75.6SnO2–20.7SiO2–3.6Al2O3 glass (mol%); ML-r2SCAN+rVV10 (remark: a learned potential made the glass); Young's modulus 110 GPa
Rb4V3SbO12 (space group P21), Sb vacancy; ML-HSE06 hybrid DFT (remark: further charges may be stable); (+/0) defect level above the top of the valence band 1.4 eV
La3Sc2AlO9 (space group P-3c1); ML-r2SCAN meta-GGA; effective mass (holes) 1.9 mₑ
Ra3SrTa2O9 (space group P6_3/mmc), Ra vacancy diffusion, ion charge: 2, path: the easiest; ML-r2SCAN on a learned potential's paths; activation energy for migration 2.1 eV
amorphous Si81B19 oxynitride with 24% N; ML-r2SCAN meta-GGA (remark: a learned potential made the glass); zero-frequency dielectric constant 4.5
Ir(111) on KCl(110) (rock salt structure); ML-r2SCAN+rVV10 with HSE06 band edges; n-SBH 3.3 eV
interface between V3Si and amorphous HfO2; ML-r2SCAN meta-GGA (remark: a learned potential made the glass; this method failed a lab check); Φ_m,eff 3.8 eV
Np2ZnSi2 (110) (space group P4/mbm); ML-r2SCAN meta-GGA; E_vac − E_F 3.7 eV
Sc3TaCo4 (space group Im-3m); ML-r2SCAN, quasi-harmonic to first order; direction-averaged linear expansion coefficient α_L(300 K) computed with the r2SCAN functional 9 ×10⁻⁶ K⁻¹
Cs4BaMgTe2S2 (201) (space group C2); ML-r2SCAN+rVV10; specific surface energy 0.3 J m⁻²
Rb3KMg2Sn2 (space group Pm), at 300 K; ML-r2SCAN meta-GGA; lattice thermal conductivity without isotope scattering 0.6 W m-1 K-1
amorphous Ge11Ga9Sb4Se48Te28; ML-HSE06 hybrid DFT (remark: a learned potential made the glass); estimated gap without tail states 1.7 eV
bilayer Nb3SBr7; ML-r2SCAN+rVV10 (remark: this method failed a lab check); interlayer separation energy 0.25 J m⁻²
ReP3 (space group Pnma); ML-r2SCAN meta-GGA; electron effective mass 0.7 mₑ
junction between Si1−xGex (x = 0.875) and Si1−xGex (x = 0.4375), pseudomorphic on Si0.875Sn0.125(001); ML-HSE06+SOC (remark: this method failed a lab check); barrier height for holes going from the first layer to the second layer 0.4 eV
ScTaO4 (space group Pnc2); ML-r2SCAN meta-GGA; static dielectric constant κ 25
PbSiO3 (010) (space group C2/c), from the bulk band edges; ML-r2SCAN+rVV10; ionization potential 6.1 eV
Ba4Sb6O19 (space group I23), La on the Ba site, in the growth that favours it most; ML-r2SCAN with HSE06 band edges (remark: further charges may be stable); E_form (E_F at midgap) -0.4 eV
Cu12Pd2Si7 (space group P-6), neutral Pd vacancy, Pd-rich; ML-r2SCAN meta-GGA; formation enthalpy 1.2 eV
F-43m CdS(111)A on I41/a AgTcO4(001); ML-r2SCAN+rVV10 with HSE06 band edges; barrier height for holes going from the film to the substrate 1.3 eV
amorphous Si54Ti34Co12 oxide; ML-r2SCAN meta-GGA (remark: a learned potential made the glass); zero-frequency dielectric constant 8
junction between CdS and In0.1875Al0.8125As0.0625P0.9375, pseudomorphic on ZnS0.9375Te0.0625(001); ML-HSE06+SOC (remark: this method failed a lab check); barrier height for electrons going from the first layer to the second layer 0.6 eV
C4H9N3O6 (1-11) (space group P1), from the bulk band edges; ML-r2SCAN meta-GGA; ionization potential 6.7 eV
BaSrMg2Ag4 (space group R-3m); ML-r2SCAN meta-GGA; plasma frequency 4.7 eV
Sr4Ag2HgCa3V6O24 (space group C2/c); ML-r2SCAN meta-GGA; bulk modulus 80 GPa
FeMg5 (space group I4/mcm), Fe–Mg antisite pair, charge: 0; ML-r2SCAN meta-GGA; defect formation energy E_form of a closely spaced antisite pair 0.6 eV
TiAl(001) contact to CeO2(110); ML-r2SCAN+rVV10 with HSE06 band edges (remark: this method failed a lab check); n-SBH 0.7 eV
Sc5Zr3P8 (space group R-3m), (01-12) surface; an ML model of the study of adsorption in HSE06+D4 (starting from r2SCAN's structures); ΔE_H* (HSE06+D4) 0.3 eV
AgAlGeO4 (space group R3c); ML-r2SCAN meta-GGA; effective mass (holes) 9 mₑ
Bi2SiO5 (space group Pnnm), Bi–Si antisite pair, charge: 0; ML-r2SCAN meta-GGA; defect formation energy E_form of a closely spaced antisite pair 2.7 eV
Zn3InPTe3 (space group R3m); ML-r2SCAN meta-GGA; electron effective mass 0.12 mₑ
Mn impurity in Al at T = 800 K; ML-r2SCAN meta-GGA; free energy change per solute atom on segregation from the bulk to grain boundaries -0.1 eV